Estimates for ideal, clean interfaces

formula	functional	remark	ideal work of separation (W_sep) [J m-2]
TiSi2 (010) (Cmcm) on top of SrZn2As2 (0001)	ML-estimated r²SCAN+rVV10	this method failed a lab check: work of separation	2.05